Surrogate-model predictions

1. anatase TiO₂ in I4₁/amd, chromium interstitial adjacent to manganese on the titanium site: ML-estimated hybrid DFT (HSE06) (remark: shallow levels aren't counted) (0/-) thermodynamic transition level below the conduction band edge 0.02 eV
2. low quartz (SiO₂), hydrogen interstitial adjacent to sodium on the silicon site: ML-predicted hybrid DFT (HSE06) (remark: shallow levels aren't counted) (-/2-) thermodynamic transition level below the conduction band edge 4.15 eV
3. tetragonal SrTiO₃, indium on the titanium site adjacent to aluminum on the titanium site: ML-hybrid DFT (HSE06) (remark: shallow levels aren't counted) (0/2-) thermodynamic transition level below the conduction band edge 2.85 eV
4. cubic Y₂O₃ in Ia3̄, tantalum on the yttrium site adjacent to indium on the yttrium site: ML-estimated hybrid DFT (HSE06) (remark: shallow levels aren't counted) (-/2-) thermodynamic transition level below the conduction band edge 0.27 eV
5. wurtzite ZnO, copper on the zinc site adjacent to silver on the zinc site: ML-hybrid DFT (HSE06) (remark: shallow levels aren't counted) (0/-) thermodynamic transition level below the conduction band edge 1.32 eV
6. zinc-blende Si₀.₅Ge₀.₅, phosphorus on the germanium site adjacent to silver on the silicon site, an ordered alloy: surrogate hybrid DFT (HSE06) (remark: shallow levels aren't counted) (0/-) thermodynamic transition level below the conduction band edge 0.54 eV
7. Si-I, ruthenium on a lattice site adjacent to carbon on a lattice site: ML-predicted hybrid DFT (HSE06) (remark: shallow levels aren't counted) (2+/+) thermodynamic transition level below the conduction band edge 0.84 eV
8. cubic diamond (C), single vacancy adjacent to selenium on a lattice site: ML-predicted hybrid DFT (HSE06) (remark: shallow levels aren't counted) (0/-) thermodynamic transition level below the conduction band edge 1.93 eV
9. α-Al₂O₃, oxygen vacancy adjacent to antimony on the aluminum site: estimated hybrid DFT (HSE06) (remark: shallow levels aren't counted) (2+/+) thermodynamic transition level below the conduction band edge 3.41 eV
10. monoclinic HfO₂, chromium interstitial adjacent to carbon on the oxygen site: estimated hybrid DFT (HSE06) (remark: shallow levels aren't counted) (2+/+) thermodynamic transition level below the conduction band edge 3.21 eV
11. 3C-SiC in F4̄3m, iron interstitial adjacent to a carbon vacancy: ML-estimated hybrid DFT (HSE06) (remark: shallow levels aren't counted) (2+/+) thermodynamic transition level below the conduction band edge 0.89 eV
12. wurtzite AlN, titanium on the aluminum site adjacent to iron on the aluminum site: surrogate hybrid DFT (HSE06) (remark: shallow levels aren't counted) (+/0) thermodynamic transition level below the conduction band edge 3 eV